{"compound": "GaInTiSrO6", "space_group": "R-3, No. 148", "method": "ML-r²SCAN", "longitudinal sound speed [km/s]": 6.07}
{"compound": "V2Rh3Ge", "space_group": "P63/mmc", "method": "ML-r²SCAN", "longitudinal sound speed [km/s]": 6.01}
{"compound": "V2NbSe6", "space_group": "C2/m, No. 12", "method": "ML-r²SCAN+rVV10", "longitudinal sound speed [km/s]": 3.31}
{"compound": "SrMgCuSi2", "space_group": "I-4m2", "method": "ML-r²SCAN", "longitudinal sound speed [km/s]": 5.97}
{"compound": "Ti3Cs4O14", "space_group": "C2/c, No. 15", "method": "ML-r²SCAN+rVV10", "longitudinal sound speed [km/s]": 3.57}
{"compound": "Ga8In3Y4SbS24", "space_group": "C2/c, No. 15", "method": "ML-r²SCAN", "longitudinal sound speed [km/s]": 5.02}
{"compound": "W3Sc4Ti2", "space_group": "P-3m1, No. 164", "method": "ML-r²SCAN", "longitudinal sound speed [km/s]": 4.63}
{"compound": "Al6Ag5Pd", "space_group": "Immm, No. 71", "method": "ML-r²SCAN", "longitudinal sound speed [km/s]": 4.77}
{"compound": "Sc2Ni3Al", "space_group": "P63/mmc", "method": "ML-r²SCAN", "longitudinal sound speed [km/s]": 6.20}
{"compound": "Pd3Zn2NiHf3", "space_group": "P-62m, No. 189", "method": "ML-r²SCAN", "longitudinal sound speed [km/s]": 4.32}
{"compound": "Hg3Se2S", "space_group": "Imm2, No. 44", "method": "ML-r²SCAN+rVV10", "longitudinal sound speed [km/s]": 3.01}
{"compound": "Ca5CuHg4", "space_group": "P4/mmm", "method": "ML-r²SCAN", "longitudinal sound speed [km/s]": 3.13}